Output of a DFT surrogate for known or invented materials.

Crystal; Symmetry; System; Functional; Remark; Result
Rb2YIO6; R-3m; (10-11) surface; ML-DFT-r2SCAN; -; surface energy 0.77 J/m2
bilayer Sb2SeS2; -; -; ML-r2SCAN+rVV10; this method failed a lab check; work of separation 0.287 J/m²